Surrogate-model predictions for possibly hypothetical materials (not calculations):

According to ML-r²SCAN+rVV10, Fe(110) on a TiSi2(010) (C49 structure) substrate (remark: this method failed a lab check) has a separation work of 3.92 J/m2.

At the ML-r²SCAN+rVV10 level, Ca(111) on a GeO2(0001) (quartz structure) substrate (remark: this method failed a lab check) shows a separation work of 2.92 J/m2.

At the ML-r²SCAN+rVV10 level, NiAl(110) on a NaF(110) (rock salt type) substrate (remark: this method failed a lab check) shows a separation work of 0.72 J/m2.

At the ML-r²SCAN+rVV10 level, Sn(100) on a BAs(110) (zinc blende type) substrate (remark: this method failed a lab check) shows a separation work of 1.08 J/m2.

According to ML-r²SCAN+rVV10, Ag(111) on KBr(001) (rock salt structure) (remark: this method failed a lab check) has a separation work of 0.38 J/m2.

According to ML-r²SCAN+rVV10, K(110) on Li2CO3(001) (zabuyelite structure) (remark: this method failed a lab check) has a separation work of 0.19 J/m2.

According to ML-r²SCAN+rVV10, CuAu(101) on a Ti2N(101) (anti-rutile type) substrate (remark: this method failed a lab check) has a separation work of 2.89 J/m2.

According to ML-r²SCAN+rVV10, Na(110) on a Mo-terminated Mo3Si(001) (A15 type) substrate (remark: this method failed a lab check) has a separation work of 1.39 J/m2.